Estimates, from a fitted model

Columns: ML-estimated static dielectric constant; ML-estimated atomic volume [Å³]; ML-estimated Debye temperature Θ_D [K]
Ba2YbAs0.7Nb0.3Ce0.018O6.036: 20.5, 14.93, 380
Gd2ZnPdO6 (P21/c): 18.9, 11.81, 380
Ba2Dy0.75Ho0.25SbO6: 19.3, 15.04, 440
Eu4Cu2RuO10: 20.6, 12.20, 370
Mo2S3O12: 9.3, 14.59, 280
Na6GaP3S12: 7.9, 23.0, 250
BaYClO2: 17.1, 19.78, 330
Ba2Cu3EuGe2O8: 12.5, 15.04, 330